Output of a DFT surrogate (not calculations):

Calculations on monoclinic Ge$_4$MnNa$_8$Se$_{12}$Ti in P2$_1$/c with ML-HSEsol (remark: without LO-TO splitting) yield a highest zone-center phonon frequency of 310 cm⁻¹.
With ML-DFT (r2SCAN), we obtain for amorphous Co-P-Fe alloy (29 at.% P and 19 at.% Fe, balance Co) (remark: a learned potential made the glass) a density of 7.50 g/cm³.
Calculations on a crystalline HfLuN$_2$/a-HfO$_2$ gate stack with ML-DFT (r2SCAN) (remark: a learned potential made the glass; this method failed a lab check) yield an effective work function of 3.54 eV.
With ML-hybrid DFT (HSE06), we obtain for orthorhombic Cl$_4$Na$_2$V in Pbam an electronic permittivity of 2.73.